Q: What does ML-r²SCAN+rVV10 give for AgHgCdInSe4 [I-4]?
A: The bulk modulus B is 54 GPa.